ML-r2SCAN+rVV10 gives the C2NO3Ti6 (112) surface [#12] a γ_surf of 1.9 J/m2.
ML-DFT (r2SCAN) gives LiInS2 [I4/mmm] an average LTC at room temperature excluding isotope scattering, from r2SCAN Boltzmann transport calculations of 2.7 W/m·K.
ML-r2SCAN+rVV10 predicts that two-layer SnBr4O12 (remark: this method failed a lab check) has a work of separation of 0.46 J/m2.
ML-r2SCAN+rVV10 predicts that amorphous Ge54Si46 oxide (remark: a learned potential made the glass) has a formation energy per atom of -2.3 eV per atom.